Estimates, from a fitted model

For each compound: ML-estimated room-temperature thermal conductivity [W/m·K]; ML-estimated melting point [kelvins]; ML-estimated highest phonon frequency ω_max [cm-1]; ML-estimated incompressibility [GPa]
B2O7Ti2, 6.7 1360 1358 110
I3Na2Rb, 0.93 828 137 14
Cs0.15Tl0.85Cl, 0.340 647 124 19
MoPrSe5Tl3, 0.53 1098 252 34
Zn0.94Mg0.06Al2O4, 10.4 2130 774 200
BeAl1.99Cr0.01O4, 31.2 2232 894 250
Hg0.34Ba0.66Te, 0.56 1284 147 32
Bi9Cd4Yb9, 1.09 1214 152 46
FRe3Se4, 1.42 1204 419 36
NaBiTe1.7S0.3 (Fm-3m), 0.457 964 196 29
CoHg3S4 (I-42m), 0.83 1079 347 60
CsPd2Se2, 2.61 1079 240 26
Ag4Hg5I11, 0.264 522 182 16
AgO2Sb, 1.34 944 640 42
BrK0.92Na0.08, 2.02 934 141 16
PbZr0.14Ti0.86O3, 1.82 1383 779 75
Ga2Mn, 11.8 1073 264 79
Ti0.75Zr4.25FeSb3, 6.1 1940 269 120
CdGeLi2Mg2Se6, 1.40 1094 376 42
LaZnGaO4, 3.72 1773 721 130
Er4Ge7Mg2Zn6, 10.9 1302 262 76
Li5(AsO4)S (P4/nmm), 2.31 1130 854 52
Mg2Ge0.19Si0.81, 4.15 1334 286 55
Ca3Pd4Sb8, 12.7 1155 194 70